All results below come from a machine-learned surrogate that estimates what the named method would give; none is a calculation or measurement. Some random noise has been added.

Applied to the Fe_i defect at an interface site in the Tl/Ge(001) stack (remark: an idealized interface), ML-r2SCAN gives the interfacial segregation energy (energy at the preferred interface site, taking the semiconductor interior as zero) as -1.01 eV.
Within ML-r2SCAN, the interfacial segregation energy for one Ti atom in an interstitial position at the VRh/Si(001) interface (remark: an idealized interface) comes to -1.9 eV.
The predicted neutral-pair binding energy (positive when the pair is more stable than its separate neutral parts) for the nearest-neighbour pair of vanadium at an interstitial site and one Ca atom in place of a host C atom in diamond, using ML-HSE06, is 7.6 eV.
The table lists the ML-r2SCAN interface segregation energy (referenced to the dopant inside the semiconductor, negative if the best interface site attracts it) for the S_i defect in the interfacial region of Ca5Si3/Ge(111) (remark: an idealized interface) as -3.7 eV.
Going by ML-HSE06, the defect-defect binding energy for Sn at a site normally held by Zn with As on the O sublattice as its nearest neighbour in ZnO (remark: all defects neutral) should be about 2.49 eV.
